According to ML-r2SCAN+rVV10 with HSE06 band edges, monolayer WSi2N4/niobium(110) (remark: this method failed a lab check) has an electron barrier of 0.53 eV.